## trigonal CuNi2 in P-3m1
ML-DFT (r2SCAN) results
states at Fermi level with spin-orbit coupling: 0.98 per eV per atom